These calculated values have been blurred a little, so none is exact

Substitutional beryllium on the aluminum sublattice paired with a Be_Al substitution in wurtzite AlN was studied in approximate HSE06, where its thermodynamic charge transition level (-1/-2) from the valence band equals 1.88 eV.
Within approximate HSE06, Si on Hf's site next to interstitial O in monoclinic HfO2 is found to have a binding energy of the pair in charge state -2 of 0.47 eV.
A complex of a vacancy left by a missing O atom and a vacancy on the O sublattice at nearest-neighbour separation in hexagonal La2O3 [P-3m1] was studied in approximate HSE06, where its energy lowering upon pairing, v_O(+1) + v_O(+1) → v_O–v_O(+2) equals -0.11 eV.
The first-neighbour pair formed by Cd substituting for Ga and substitutional Fe on the Ga site in wurtzite GaN was studied in approximate HSE06, where its defect-pair binding energy for Cd_Ga(0) + Fe_Ga(0) → Cd_Ga–Fe_Ga(0) equals 0.77 eV.